Machine-learning estimates, not calculations

With ML-estimated r2SCAN+rVV10, we obtain for the interface between W(110) and CaSnO3(001) (remark: this method failed a lab check: a work of adhesion's change between two substrates) an ideal work of separation (W_sep) of 3.23 J/m².

Calculations on RuSe2(100) (Pa-3)/GaSb(100) (F-43m) with ML-estimated r2SCAN+rVV10 yield a separation work of 1.41 J/m².

Calculations on C(0001) (P6_3/mmc)/GaSb(111)A (F-43m) with ML-estimated r2SCAN+rVV10 (remark: this method failed a lab check: work of separation) yield a separation work of 0.27 J/m².

Calculations on Hf2Te(001) (C2/m)/YSi2(11-20) (P6/mmm) with ML-estimated r2SCAN+rVV10 yield a separation work of 1.22 J/m².

Calculations on Y2BiO2(101) (I4/mmm)/NdZn(100) (Pm-3m) with ML-estimated r2SCAN+rVV10 yield a separation work of 1.87 J/m².

Calculations on La2O3(0001) (P-3m1)/ZnS(0001)A (P6_3mc) [4H polytype] with ML-estimated r2SCAN+rVV10 yield a separation work of 0.4 J/m².

Calculations on NiTe2(0001) (P-3m1)/PrPt2(100) (Fd-3m) with ML-estimated r2SCAN+rVV10 yield a separation work of 1.78 J/m².

Calculations on Pt2Si(100) (I4/mmm)/Y2BiO2(103) (I4/mmm) with ML-estimated r2SCAN+rVV10 yield a separation work of 1.78 J/m².

With ML-estimated r2SCAN+rVV10, we obtain for MgPd(111) (Pm-3m)/MnSb(10-11) (P6_3/mmc) a separation work of 2.38 J/m².

Calculations on R-3m KBiS2(11-20) on R-3 BaSnF6(01-12) with ML-estimated r2SCAN+rVV10 yield a separation work of 0.46 J/m².

With ML-estimated r2SCAN+rVV10, we obtain for MnIr(110) (P4/mmm)/PtS2(0001) (P-3m1) (remark: this method failed a lab check: work of separation) a separation work of 1.86 J/m².

Calculations on Ti3AlC(100) (Pm-3m)/Zr3AlN(021) (Cmcm) with ML-estimated r2SCAN+rVV10 yield a separation work of 3.69 J/m².